Surrogate-model predictions

crystal  space group  system  method  result
GeO2  P42/mnm  interstitial Mo atom in charge state +4, rutile  estimated r2SCAN  migration enthalpy 1.72 eV
Hf0.5Zr0.5O2 in hafnia's polar orthorhombic form, with Hf and Zr in alternate (001) planes  -  Ca_int with charge +2  ML-HSE06  diffusion barrier 2.1 eV
SiC  -  Mn(i), q = +2, 4H  ML-r2SCAN  hopping barrier for long-range diffusion 2.9 eV
InP  F-43m  migration of interstitial gold, zinc-blende, charge -1  surrogate r2SCAN  rate-limiting migration barrier 0.71 eV
SnO2  P42/mnm  W interstitial [+2], rutile  ML-estimated HSE06  migration enthalpy 1.52 eV
La2O3  -  Re_La–V_La complex [-2], hexagonal  ML-predicted HSE06  long-range migration barrier 2.27 eV
Cu2O  Pn-3m  Ta migration by the interstitial mechanism, cuprite, charge +3  surrogate r2SCAN  hopping barrier for long-range diffusion 0.95 eV
ZrO2  P21/c  vacancy-mediated iron diffusion, monoclinic, on Zr's site, paired with a vacancy of Zr, charge -3  estimated r2SCAN  migration enthalpy 2.71 eV